Compound & Space group & Functional & ε″ (interband, 0.75 eV) \\
\hline
CaFePtGa2 & P4/nmm & ML-r2SCAN & 57 \\
ScCr2Pd9 & P4/mmm & ML-r2SCAN & 54 \\
Cu2Ir5 & C2/m & ML-r2SCAN & 125 \\
Ti7Al6Pt27Rh2 & P4/mmm & ML-r2SCAN & 38.0 \\
Sc4CuAl3 & P4/mmm & ML-r2SCAN & 20.0 \\
Y2Zr3S6 & C2/m & ML-r2SCAN & 31.4 \\
OSn5 & Cmmm & ML-r2SCAN & 62 \\
Bi3W7Fe4 & C2/m & ML-r2SCAN & 40.6 \\